Approximate values: calculated results with some random noise added.

With exchange and correlation described by approximate r²SCAN, the dopant energy at the interface relative to that in bulk GaAs for Ga- or In-site Ge at the In0.5Ga0.5P-on-GaAs(001) interface (at a coverage of 0.78 × 10¹⁴ atoms cm⁻²) is about -0.05 eV.
Note that the approximate r2SCAN (VASP, relaxed, k points: 4) impurity segregation energy from the bulk for B for Si in plane 3 (site 2, with 4 Si as neighbours) at a contact of amorphous Ti0.50Si0.50 on Si, sample 10 is about 0.0 eV.
The approximate r²SCAN 3D migration energy E_m (upper bound) for Ti migration by the vacancy mechanism in HfO2 (P21/c, monoclinic, on Hf's site, paired with a vacancy of Hf, charge -4) is about 3.70 eV.
Entry for Sc2Se3(001) [Fddd] covered by GaSb(110) [F-43m]: approximate r2SCAN+rVV10 with HSE06 band edges conduction band discontinuity ΔE_c (positive if higher in GaSb) = 0.42 eV.
The predicted per-defect segregation energy for a Σ27(115) grain boundary in Rh with H in hole 1 and F in hole 2 and F for its roomy atom, using approximate r²SCAN, is about -2.1 eV.
Here the barrier to migration along the (0 1 0) plane for In migration by the vacancy mechanism in HfO2 (Pca21, polar orthorhombic, on Hf's site, paired with a vacancy of Hf, charge -5) (remark: The guest and the vacancy have formal charges of one sign, so they may repel, and be kept together only by the definition; The r2SCAN search in 96 sites also met a path whose top is at only about 2.2 eV) is given by approximate r²SCAN as about 2.71 eV.
Method: approximate PBE0; property: (0/2-) transition level above the valence band; structure: Nb_Hf-Sn_Hf in baddeleyite-type HfO2; value: 4.6 eV.
Modelling the silver–vacancy pair moving on the rhodium sublattice in Rh with approximate r²SCAN, one finds that the solute–vacancy binding energy E_b (E_b > 0 for attraction) is 0.14 eV.
The approximate HSE06 data give the metastable (0/-) acceptor level below the conduction band for Al_Ga-V_Zn in InGaZnO4 (P2/m, compositionally ordered alloy) (remark: the host may rearrange around Al_Ga–v_Zn(0); Al_Ga–v_Zn can rearrange into a lower defect) as about 2.01 eV.
